Please note that all values here are machine-learned estimates of the indicated method's results, not actual calculations or measurements. Some random noise has been added.

The estimated HSE06 hybrid DFT functional places the binding energy (positive if they attract) (between neutral defects) for a Ru–Zn defect pair (Ruᵢ–Zn_In) in zinc-blende indium(III) phosphide at 1.23 eV.
Result for Nb at an interstitial site complexed with Al at an interstitial site in ZnSe, estimated HSE06 hybrid DFT level, complex binding energy (neutral defects, energy cost of separating the pair): 1.51 eV.
The pairing energy (neutral pair from neutral constituents, positive = bound) for a nearest-neighbor V_Zn–Si_Zn pair in zinc monoselenide (ZnSe), according to estimated HSE06 hybrid DFT, is 3.88 eV.
In the estimated HSE06 hybrid DFT description of Bi on Ga's site next to Ni on In's site in CuAu-I ordered InGaAs2 (P-4m2, an ordered alloy), the binding energy (positive if they attract) (between neutral defects) is 0.83 eV.
If estimated HSE06 hybrid DFT is used for a C<sub>i</sub>-Li<sub>i</sub> pair in ZnSe, the resulting E<sub>b</sub> for neutral pair from neutral constituents (positive = bound) is 2.3 eV.
The entry for the (C_i + Te_O) complex in zircon (ZrSiO4) records the estimated HSE06 hybrid DFT binding energy (positive if they attract) (between neutral defects) as about 1.0 eV.
System: a nearest-neighbor Bi_Mo–Ga_Mo pair in molybdenite (MoS2) (P6_3/mmc); functional: estimated HSE06 hybrid DFT; binding energy of the complex (> 0 is attractive) for neutral pair from neutral constituents: 0.39 eV.
[estimated HSE06 hybrid DFT] The binding energy of the complex (neutral pair from neutral constituents, energy cost of separating the pair) for a vacancy of O next to P on Hf's site in HfO2 (Pca21) is 1.1 eV.
As for Sb on Zn's site next to Ti on Zn's site in ZnTe (F-43m), the binding energy (positive if they attract) (between neutral defects) with estimated HSE06 hybrid DFT comes out at 0.6 eV.
Property: binding energy of the complex (energy released on pairing) for neutral defects; system: a Vac(Si)-Mn(Si) pair in sinoite (disilicon dinitride oxide); estimated HSE06 hybrid DFT value: 3.3 eV.
For reference, the estimated HSE06 hybrid DFT binding energy (neutral pair from neutral constituents, energy cost of separating the pair) for the N_O-Si_O complex in α-quartz germanium(IV) oxide is about 1.6 eV.
The short answer is that the estimated HSE06 hybrid DFT association energy for neutral defects (energy cost of separating the pair) for O-site As next to the Na interstitial in C-type scandium oxide is about 2.75 eV.
